Learned estimates of DFT results for possibly hypothetical materials (not first-principles results):

When Va_Se in monoclinic Ba₂SiSe₄ (P2₁/m, no. 11) is calculated with ML-r2SCAN+rVV10 with HSE06 band edges (remark: further charges may be stable), the trap level Et − Ev (+1/0) is 1.04 eV.
When RbI2S6 (Imma) is calculated with ML-r2SCAN+U, the conduction-band effective mass is 1.67 m_0.
When the (2 0 1) facet of orthorhombic Tl₂Ca₃ZnO₄(BO₃)₂ (Pbam, no. 55) is calculated with ML-r2SCAN, the IP is 5.34 eV.
When P on S's site in Ba2BiInS5 (Cmc21) (in the growth that favours it most) is calculated with ML-r2SCAN+rVV10 with HSE06 band edges (remark: further charges may be stable), the E_form (EF at midgap) is 1.39 eV.
We ran ML-r2SCAN+rVV10 on Cu(001) on TiAl-ended Ti3AlN(001) (antiperovskite structure) (remark: this method failed a lab check) and found that its separation work is 3.28 J/m².
We ran ML-r2SCAN on K2GeTe3O12 (R-3m) and found that its heat of formation is -1.42 eV/atom.
When S on P's site in In4AsP3 (P-43m) is calculated with ML-DD-RSH-CAM (remark: further charges may be stable), the trap level Et − Ev (+1/0) is 1.16 eV.
When Va_Bi in MgAgAs-type PrNiBi (defect formation energy minimized over growth conditions) is calculated with ML-r2SCAN+rVV10 with HSE06 band edges (remark: further charges may be stable), the E_form (EF at midgap) is 3.25 eV.